Surrogate-model predictions

ML-estimated r2SCAN+rVV10 gives Li3PO4(100) [Pnma] on top of Ho2O2Se(01-11) [P-3m1] an interfacial work of separation of 0.7 J/m².
ML-estimated r2SCAN+rVV10 gives the Sc(0001)/MoSi2(101) interface (remark: this method has passed no lab check, and failed one on pairs that react) an interfacial work of separation of 3.99 J/m².
ML-estimated r2SCAN+rVV10 gives CaI2(0001) [P-3m1] on top of MgAl2Se4(0001) [R-3m] an interfacial work of separation of 0.17 J/m².
ML-estimated r2SCAN+rVV10 predicts that the CuAu(101)/RuB2(110) interface (remark: this method has passed no lab check, and failed one on pairs that react) has an interfacial work of separation of 2.93 J/m².
ML-estimated r2SCAN+rVV10 predicts that Cu3Au(100) [Pm-3m] on top of Ag2ZnSnS4(103) [I-42m] (remark: this method failed a lab check: work of separation) has an interfacial work of separation of 1.99 J/m².
ML-estimated r2SCAN+rVV10 predicts that MoO2(10-1) [P2_1/c] on top of BaAg2(011) [Imma] has an interfacial work of separation of 1.41 J/m².
ML-estimated r2SCAN+rVV10 gives TiSe(10-10) [P6_3/mmc] on top of Cr2AlC(0001) [P6_3/mmc] an interfacial work of separation of 3.1 J/m².
ML-estimated r2SCAN+rVV10 predicts that Fm-3m Cu(100) on Fm-3m Co2MnSn(100) has an interfacial work of separation of 3.42 J/m².